Learned estimates of DFT results for materials that may not exist (not calculations).

Formula  Symmetry  System  Functional  Remark  Result
Pt5ZnGe  P4/mmm  -  ML-DFT-r2SCAN  without LO-TO splitting  highest zone-center phonon frequency 241 cm-1
Ca2GaTaO6  C2/m  -  ML-PBE0  without LO-TO splitting  highest zone-center phonon frequency 848 cm-1
Ru3Al on amorphous HfO2  -  -  ML-DFT-r2SCAN  a learned potential made the glass  unrelaxed work of separation 2.32 J/m²
In0.5625Ga0.4375P/GaP on GaAs(001)  -  -  ML-HSE06+SOC  this method failed a lab check  hole barrier from the first layer into the second -0.16 eV
PdSb2/AlGaN2 (0001) interface  -  -  ML-r2SCAN with HSE06 band edges  this method failed a lab check  electron barrier 1.54 eV
HfBaSb2  P-3m1  -  ML-DFT-PBEsol  -  formation energy -0.76 eV/atom
K(HNO3)3(NO3)  P6_3  -  ML-DFT-HSE06  -  estimated band gap 5.33 eV
WZn9Ge2  P4/mmm  -  ML-DFT-r2SCAN  -  bulk modulus 105 GPa
C12H11Br2HgN3O2  P-1  (111) slab  ML-r2SCAN+rVV10  -  surface energy 0.15 J/m2
Be2TeCl3  P2_1/c  -  ML-r2SCAN+D4  -  estimated band gap 2.13 eV
Ba3SrTi3V3Mo2  Fddd  -  ML-DFT-r2SCAN  -  plasma frequency 1.96 eV
Tl4SCl2  Pnnm  (101) slab  ML-r2SCAN+rVV10  -  surface energy 0.26 J/m2
La2Ru7B8  P42/m  (211) surface  ML-RPBE  -  adsorption energy of Cl by RPBE -1.80 eV
K2La2GePbS8  P21  at 300 K  ML-r2SCAN+rVV10  -  isotopically pure lattice thermal conductivity 0.65 W/(m K)
Sr5Ga6O14  P2_1/c  substitutional Dy on the Sr site  ML-DFT-HSE06  further charges may be stable; 4f levels left out  transition level above valence band (+1/0) 4.74 eV
Pt6Au5In  Immm  -  ML-DFT-r2SCAN  -  plasma frequency 5.87 eV
HgNpO2(TeO3)2  C2/m  -  ML-r2SCAN+rVV10  -  hole mass 16.7 m_e
TiVRuAl  F-43m  -  ML-DFT-PBEsol  -  phonon-limited resistivity at 300 K 69 μΩ cm
Tb2PrB3O9  P-1  -  ML-DFT-r2SCAN  -  formation energy -3.34 eV/atom
Zr6GaSb2  P-62m  neutral Ga monovacancy, μ_Ga at the Ga-rich limit  ML-DFT-r2SCAN  -  formation energy 3.23 eV
FeTi on amorphous HfO2  -  -  ML-DFT-r2SCAN  a learned potential made the glass  unrelaxed work of separation 3.56 J/m²
Ru on c-BN(110)  -  -  ML-r2SCAN with HSE06 band edges  this method failed a lab check  electron barrier 3.19 eV
Ca4ReTcAs2O16  P-1  -  ML-DFT-r2SCAN  -  shear modulus 37.6 GPa
KSiBi8O15  P1  -  ML-DFT-r2SCAN  without LO-TO splitting  highest zone-center phonon frequency 819 cm-1
amorphous Cr75B25 oxynitride with 39% N  -  -  ML-r2SCAN+rVV10  a learned potential made the glass  formation energy -1.66 eV/atom
Cr3Se2O15  I-4  -  ML-DFT-HSE06  -  estimated band gap 3.50 eV
ZrNi3 on InGaP2(110)  -  -  ML-r2SCAN with HSE06 band edges  this method failed a lab check  electron barrier 0.75 eV
CaSn0.5Zr0.5O3/AgNbO3 interface, pseudomorphic on NaTaO3(001)  -  -  an ML model of a dielectric-dependent hybrid+SOC  this method failed a lab check  electron barrier from the first layer into the second -3.18 eV
Cs3Cu2NbO6  C2/m  -  ML-DFT-r2SCAN  -  formation energy -1.75 eV/atom
CuGe2  I4/mcm  -  ML-DFT-r2SCAN  without LO-TO splitting  highest zone-center phonon frequency 216 cm-1
Y8Hf3Si2Ir  P3m1  (01-11) slab  ML-DFT-r2SCAN  -  surface energy 1.23 J/m2
Cu3Au (111) bonded to C49-structured TiSi2 (001)  -  -  ML-r2SCAN+rVV10  this method failed a lab check  work of separation 2.85 J/m²